Machine-learning estimates, not calculations

CuPd(110) on CaCO3(10−14) (calcite structure) / ML-estimated r²SCAN+rVV10 (remark: this method failed a lab check: a work of adhesion's change between two substrates) / work of separation 0.73 J/m²